Estimates for ideal, clean interfaces

Er (0001)/La2BiO2 (103) junction / surrogate r2SCAN+rVV10 / work of separation 2 J/m²
PaN (111)/SrZnO2 (001) junction / surrogate r2SCAN+rVV10 (remark: this method failed a lab check: work of separation) / work of separation 4 J/m²
P2/c InTaO4(110) on Pca21 HfO2(110) / surrogate r2SCAN+rVV10 / work of separation 3.5 J/m²
SrPd2 (100)/SrWO4 (001) junction / surrogate r2SCAN+rVV10 (remark: this method failed a lab check: work of separation) / work of separation 1 J/m²
Cu3Al (100)/TaN (11-20) [P-6m2] junction / surrogate r2SCAN+rVV10 / work of separation 3.3 J/m²
TbAs (100)/MgF2 (101) junction / surrogate r2SCAN+rVV10 (remark: this method failed a lab check: work of separation) / work of separation 0.6 J/m²
NbIr (100)/BaSnO3 (100) junction / surrogate r2SCAN+rVV10 (remark: this method failed a lab check: work of separation) / work of separation 3.1 J/m²
Al-ended aluminium diboride-type AlB2 (0001)–Li (110) interface / surrogate r2SCAN+rVV10 (remark: this method has passed no lab check, and failed one on pairs that react) / work of separation 1.5 J/m²